| crystal | symmetry | case | method | remark | result |
|---|---|---|---|---|---|
| CuAl/diamond (110) stack | - | - | ML-r²SCAN | - | interfacial energy per unit area (γ_int) 3.83 J/m2 |
| amorphous Si60Ti36Sr4 oxide | - | - | ML-r²SCAN | a learned potential made the glass | energy of formation per atom -2.98 eV per atom |
| Tl₂CdO₄ | Fd-3m | - | ML-r²SCAN | - | total (electronic + ionic) dielectric constant 15.0 |
| monolayer α-In₂Se₃ (octahedral In down) on a Ni (111) electrode | - | - | ML-r²SCAN+rVV10 with HSE06 band edges | this method failed a lab check | barrier height ΦBn -0.32 eV |
| Fm-3m Ca(111) on C2/m CuNbO3(110) | - | - | ML-r²SCAN+rVV10 with HSE06 band edges | this method failed a lab check | barrier height ΦBn 0.23 eV |
| Ag₄Ni₁₅Al₆ | Amm2 | - | ML-r²SCAN | - | bulk modulus 165 GPa |
| (0 1 -1) copper sulfate surface | P-1 | from the bulk band edges | ML-r²SCAN+rVV10 | - | ionisation energy 7.70 eV |
| Hf₂ThN₄ | Cmcm | point defect F_Hf | ML-DD-RSH-CAM | further charges may be stable | (+/0) charge transition level above the VBM 0.43 eV |